At the ML-r2SCAN+rVV10 level, Al0.59Hf0.41O1.705 glass (remark: a learned potential made the glass) shows a ΔE_f of -3.4 eV atom⁻¹. According to ML-HSE06, the Si_As defect in CuGa2AsSe2 [I-4m2, #119] (remark: further charges may be stable) has a charge-state transition level (−1/0) referenced to the VBM of 0.1 eV. At the ML-r2SCAN level, a MoIrAl3(0001) slab [R-3m, #166] shows an E_surf of 1.8 J m⁻². According to ML-r2SCAN+rVV10, the (10-11) surface of Y2TlTe [P63/mmc] has an electron work function of 3.3 eV. At the ML-HSE06 level, Au2PbP2 [Cmcm, #63] shows a predicted band gap of 0.0 eV. At the ML-r2SCAN+rVV10 level, the interface between Au(111) and Al-terminated Ti2AlN(0001) (remark: this method failed a lab check) shows a separation work of 3.1 J m⁻². At the ML-r2SCAN level, Co4Be3Ge [P4/mmm, #123] shows a bulk resistivity at room temperature of 6 micro-ohm cm. According to ML-r2SCAN, Ne2CaP9 [P2/m, #10] has an ε(0) of 10. According to ML-HSE06, CuRhS2 [R-3m] has an ε(0) of 11. According to ML-r2SCAN, the a-HfO2/Be3Ru interface, interfacial oxygen 7 nm⁻² (remark: a learned potential made the glass) has an ideal work of separation with unrelaxed surfaces of 3.8 J m⁻². According to ML-r2SCAN+rVV10, tetragonal Zr2Ni(110) on a cubic ScN(100) substrate (remark: this method failed a lab check) has an ideal work of separation (W_sep) of 2.4 J m⁻². According to ML-r2SCAN, a K3Zr4As4(110) slab [Pmmm, #47] has an electron work function of 2.5 eV. According to ML-r2SCAN, YIr on Si(001) has an interfacial energy γ of -0.2 J m⁻². According to ML-r2SCAN+rVV10, silicon aluminum oxynitride glass (Al/(Si+Al) = 0.18, N/(N+O) = 0.59) (remark: a learned potential made the glass) has a density (d) of 2.9 g/cm³. According to ML-r2SCAN, a neutral N vacancy in CaYHf2N4 [Imma] (N-rich) has an E_f of 4.4 eV. According to ML-r2SCAN, ZnAl2GeN4 [Pc, #7] has an isotopically pure average lattice thermal conductivity at room temperature (r2SCAN, BTE) of 76 W/(m K).